Q: What does ML-r²SCAN+rVV10 give for monolayer phosphorene on MoSi2(110)?
A: The unrelaxed work of separation W_sep is 1.7 J m-2.

Task: estimate the ML-r²SCAN result for the (2 0 1) surface plane of Ga2InMnV4 (P4/mmm).
Answer: surface energy per unit area 1.7 J m-2

Task: estimate the ML-HSE06 result for Ba2SrCa3Ge3O12 (P42/mmc).
Answer: high-frequency dielectric constant 3.4

Q: What does an ML model of a dielectric-dependent hybrid + spin-orbit coupling give for the NaSbO3/LaScO3 heterojunction, pseudomorphic on Y0.5Bi0.5Ga0.25Lu0.75O3(001) (remark: this method failed a lab check)?
A: The band offset CBM(LaScO3) − CBM(NaSbO3) is 3.9 eV.

Q: What does ML-r²SCAN give for the (2 0 -3) surface plane of CCo2Sb2Th2 (C2/m)?
A: The surface energy per unit area is 1.1 J m-2.

Q: What does ML-HSE06 + spin-orbit coupling give for the AlPSb (Sb fraction 0.5625)/In0.875Ga0.125As0.125P0.875 heterojunction, pseudomorphic on GaAs(001) (remark: this method failed a lab check)?
A: The band offset CBM(In0.875Ga0.125As0.125P0.875) − CBM(AlP0.4375Sb0.5625) is -0.2 eV.

Q: What does ML-HSE06 give for Mg8TeSe7 (F-43m)?
A: The predicted electronic band gap is 3.1 eV.

Q: What does ML-HSE06 on a learned potential's paths give for Ti diffusion via vacancies in O4PoTi (C2) (ion charge: 3, path: the easiest)?
A: The activation barrier for hopping is 2.3 eV.

Task: estimate the ML-r²SCAN+rVV10 result for the (1 0 3) surface plane of Hg3Pd2 (I4/mmm).
Answer: surface energy per unit area 1.0 J m-2

Task: estimate the ML-r²SCAN result for Bi4O16Sn5 (C2/m).
Answer: predicted electronic band gap 2.8 eV

Q: What does ML-r²SCAN+rVV10 give for AgMg(110) on IrO2(101) (rutile structure) (remark: this method failed a lab check)?
A: The W_sep is 2.9 J m-2.

Q: What does ML-r²SCAN+U give for NiPd2F8 (C2/m)?
A: The formation energy is -1.6 eV/atom.